Calculated results with some random noise added

approximate HSE predicts that a Ga–N defect pair (Ga_{Si}–N_{C}) in 4H-carborundum (No. 186) has an E_b for (Ga_{Si}–N_{C})^× from Ga_{Si}′ + N_{C}^• (positive = bound) of 1.32 eV.